ML estimates for materials that may not exist:

- Rh2PdS4 in Fd-3m: ML-DFT-r2SCAN C12 113 GPa
- AgAlTi in P4/nmm: ML-DFT-r2SCAN C12 68 GPa
- strontium yttrium niobate in P2_1/c: ML-DFT-r2SCAN C12 113 GPa
- La3In6Ni2B3Ir in R3m: ML-DFT-r2SCAN C12 59 GPa
- MnLiSe2 in P-3m1: ML-DFT-r2SCAN C12 36 GPa
- LaAgOTe in R-3: ML-DFT-r2SCAN C12 51 GPa
- PtSrBa3O6 in R-3c: ML-DFT-r2SCAN C12 69 GPa
- Fe3MnHf8Si2Ge6 in R-3: ML-DFT-r2SCAN C12 93 GPa